Estimated by a model fitted to DFT

| compound | method | remark | separation work [J m-2] |
|---|---|---|---|
| SiO2(101) [P41212] covered by Pd5B2(100) | estimated r2SCAN+rVV10 | this method failed a lab check: work of separation | 2.34 |
| Pm-3n V3Si(110) on P6/mmm ScB2(10-11) | estimated r2SCAN+rVV10 | - | 3.85 |
| SrMg(100) covered by Zr3O(10-11) | estimated r2SCAN+rVV10 | - | 2 |
| Bi2OS2(001) covered by Tc(10-10) | estimated r2SCAN+rVV10 | this method failed a lab check: work of separation | 2.21 |
| Pm-3m Ca3PN(100) on Fm-3m K2PtCl6(110) | estimated r2SCAN+rVV10 | - | 1.4 |
| Pm-3m Cu3Au(100) on I4/mmm Dy2O2Te(102) | estimated r2SCAN+rVV10 | this method failed a lab check: work of separation | 1.36 |
| Pm-3m KHgF3(110) on F-43m Li2AgSb(110) | estimated r2SCAN+rVV10 | - | 2.19 |
| P63/mmc MoS2(0001) on P-4m2 AlGaAs2(112) [zincblende (110)] | estimated r2SCAN+rVV10 | - | 0.26 |
| BaAl2O4(10-10) covered by Ti2GaN(0001) | estimated r2SCAN+rVV10 | this method failed a lab check: work of separation | 2.27 |
| VFeSb(110) covered by NiAl(110) | estimated r2SCAN+rVV10 | this method failed a lab check: work of separation | 3.59 |
| Fm-3m Co(111) on Fm-3m NiO(100) | estimated r2SCAN+rVV10 | this method failed a lab check: work of separation | 1.17 |
| Ta(110) covered by TaN(11-20) [P-6m2] | estimated r2SCAN+rVV10 | - | 4.43 |
| Ni3Si(110) covered by Mo3B2(110) | estimated r2SCAN+rVV10 | - | 5.48 |
| Cu3NbSe4(110) covered by PtAl(110) | estimated r2SCAN+rVV10 | this method failed a lab check: work of separation | 1.25 |
| K2Te(111) covered by NbTe2(20-1) | estimated r2SCAN+rVV10 | this method failed a lab check: work of separation | 0.29 |
| ZrRh3(110) covered by ThTe(110) | estimated r2SCAN+rVV10 | - | 4.5 |